* Ge2BAsO8 (space group P-4): ML-r2SCAN (remark: without LO-TO splitting) ω_max(Γ) 1092 cm⁻¹
* BaNH4 (space group Pnma): ML-HSE06 predicted energy band gap 3.34 eV
* La₄Mo₃O₁₅V₃ (space group No. 43), O vacancy (Vac(O)): ML-HSE06 (remark: further charges may be stable) ε(+1/0) − E_v 0.94 eV
* A15 niobium metal, dilute Ru solute: ML-r2SCAN dissolution energy from the elemental solute -1.08 eV
* TiAl on Si(001): ML-r2SCAN specific interfacial energy 0.36 J/m2
* NbS₂/single-layer ZrSe₃ junction: ML-r2SCAN+rVV10 work of separation without relaxation 0.33 J/m2
* Imma SiB3(010) on I-42d CuInS2(103), fit 2: ML-r2SCAN+rVV10 (remark: this method failed a lab check) work of interfacial separation 2.19 J/m2
* Ca₂O₃Sr (space group No. 164), Cl-on-O substitution (Cl(O)): ML-r2SCAN with HSE06 band edges (remark: further charges may be stable) ε(+1/0) − E_v 5.03 eV